Machine-learning estimates, not calculations

Im-3m Mo(110) on Pm-3m TlCl(100) by ML-estimated r2SCAN+rVV10 (remark: this method failed a lab check: work of separation) => ideal work of separation (W_sep) 0.6 J/m^2
YIr₂ (110) (Fd3̄m)/Cu₃TaS₄ (110) (P4̄3m) by ML-estimated r2SCAN+rVV10 (remark: this method failed a lab check: work of separation) => ideal work of separation (W_sep) 2.2 J/m^2
Nb₅Ge₃ (101) (I4/mcm)/B₆P (011̄2) (R3̄m) by ML-estimated r2SCAN+rVV10 (remark: this method failed a lab check: work of separation) => ideal work of separation (W_sep) 3.7 J/m^2
Co (0001) (P6₃/mmc)/Ba₂ZnN₂ (001) (I4/mmm) by ML-estimated r2SCAN+rVV10 (remark: this method failed a lab check: work of separation) => ideal work of separation (W_sep) 1 J/m^2